Estimates from a network trained on simulations for materials that may not exist (not first-principles results)

With ML-r2SCAN meta-GGA, we obtain for amorphous SiO2/HfO2 with an oxide layer of 75% Mo and 25% B (remark: a learned potential made the glass; this method failed a lab check; the HfO2 is largely crystalline) a threshold voltage shift ΔVth of -0.229 V. Calculations on a cubic V3Sn(100)/tetragonal Ga2AsP(100) [zincblende (110)] stack with ML-r2SCAN+rVV10 with HSE06 band edges (remark: this method failed a lab check) yield an electron Schottky barrier of 1.01 eV. With ML-r2SCAN meta-GGA, we obtain for the (211) surface of Ca3Au4Ga4 [Immm] an electron work function of 3.60 eV. With ML-r2SCAN+U+rVV10, we obtain for Rb2PbSrCl6 [Cc] an estimated energy gap of 4.60 eV. Calculations on the ML molybdenum ditelluride/niobium diselenide interface with ML-r2SCAN+rVV10 yield an unrelaxed work of adhesion of 0.35 J m⁻². With ML-r2SCAN meta-GGA, we obtain for a pair of Sr_Pb and Pb_Sr antisite defects in SrPbS3 [#63] (charge: 0) an energy cost of swapping two nearby atoms of 0.50 eV. With ML-r2SCAN meta-GGA, we obtain for NdNi2Sb2 [#129] a plasma energy ħω_p of 3.82 eV. With ML-r2SCAN+rVV10 with HSE06 band edges, we obtain for the vanadium(110)/YLF(101) interface an electron Schottky barrier of 3.41 eV. With ML-HSE06 + SOC, we obtain for an In0.75Ga0.25As0.8125Sb0.1875/gallium antimonide heterostructure grown on InAs(001) (remark: this method failed a lab check) a conduction-band edge of GaSb above that of In0.75Ga0.25As0.8125Sb0.1875 of 0.85 eV. With ML-r2SCAN meta-GGA, we obtain for largely disordered Y3Mg on top of a-SiO2 (remark: a learned potential made the glass) an unrelaxed W_sep of 3.70 J m⁻². Calculations on a tetragonal Ba4As2O(001)/tetragonal copper indium sulfide (110) heterostructure with ML-r2SCAN+rVV10 with HSE06 band edges yield a valence-band edge of Ba4As2O above that of CuInS2 of 0.54 eV. Calculations on EuIn2Si6As2 [#164] with ML-r2SCAN meta-GGA yield a formation energy per atom of -0.26 eV/atom.